ML-PBE0 gives Mn2O6SbV (space group #1) an ε_s of 17.5.
ML-r²SCAN+rVV10 predicts that a-HfSiZrOx (Hf:Si:Zr = 54:35:11) (remark: a learned potential made the glass) has a tensile modulus of 110 GPa.
ML-r²SCAN+rVV10 gives a-Ga0.72Si0.11Bi0.1Te0.07Ox (remark: a learned potential made the glass) a dens. of 5.23 g/cm3.
ML-r²SCAN predicts that BeRb6Se19Sn3TeZn10 (space group #9) has a direction-averaged coefficient of linear thermal expansion (CLTE) at 300 K of 14.7 ppm/K.
ML-r²SCAN gives Rh5U2Mo4 intermetallic (space group #147) an ω_p of 2.43 eV.
ML-r²SCAN+rVV10 with HSE06 band edges gives monolayer WS2 on ZrTe2 (remark: this method failed a lab check) an n-type Schottky barrier of 1.19 eV.
ML-r²SCAN+rVV10 gives the interface between RuAl(110) and MgSiN2(010) (β-NaFeO2 structure) (remark: this method failed a lab check) a W_sep of 2.13 J/m².
ML-r²SCAN predicts that Mg9Ag2Pd2RuAu8 (space group C2/m) has an E_f of -0.48 eV/atom.
ML-r²SCAN predicts that rubidium strontium ruthenium oxide (RbSr2RuO5) (space group #1) has an electron effective mass of 12.9 m0.
ML-r²SCAN predicts that the (102) face of tantalum silicide (TaSi) (space group #123) has an electron work function of 4.36 eV.
ML-r²SCAN gives La2Co2Cu intermetallic (space group #71) an E_f of 0.02 eV/atom.
ML-RPBE gives the (0001) surface of GdPuPb (space group P-6) a ΔE_H (RPBE) of -0.77 eV.